Estimates, from a fitted model

For each compound: ML-estimated bandgap [eV]; ML-estimated rigidity modulus [GPa]; ML-estimated formation enthalpy [eV/atom]
CGeO3: 5.15 12.3 -1.41
Sn2W3O8: 1.46 49.0 -1.85
RbEr1.6Lu0.4AsS7: 2.38 17.8 -1.33
Pd3I8Br2: 1.00 7.5 -0.24
Cs4Nb2O11: 3.86 11.4 -1.78
Zn11Se6Cl10: 3.40 13.8 -1.20
P2C: 1.68 38.9 0.19
CoI3O9: 3.08 20.9 -0.49